Machine-learning estimates (not calculations):

When C11H10Si4O3 (P-1) is calculated with ML-r²SCAN+rVV10 shifted to the HSE06 gap, the birefringence at 589 nm is 0.168.
When Y5Ru2O12 (C2/m) (evaluated at temperature T = 300 K) is calculated with ML-DFT (r2SCAN), the median speed (heat carriers) is 3.42 km/s.
When Ra2MgO2At2 (C2/m) is calculated with ML-r²SCAN shifted to the HSE06 gap with spin–orbit coupling, the direct absorption at 589 nm is 0.0 per μm.
When FrO4H4F (Pbca) is calculated with ML-r²SCAN shifted to the HSE06 gap, the onset of direct absorption at 10 per μm is 7.64 eV.